Output of a DFT surrogate for known or invented materials (not first-principles results):

OsTe2 in Pnma
functional: ML-r2SCAN
static dielectric constant ε_0: 24.4

CsSeS in P-1
functional: ML-r2SCAN and r2SCAN+rVV10
static dielectric constant ε_0: 5.94

Ni2Ag2(N2O7)F2 in C2/c
functional: ML-PBEsol+U
static dielectric constant ε_0: 7.9

CuZnSnF6 in P2_1
functional: ML-r2SCAN
static dielectric constant ε_0: 17.1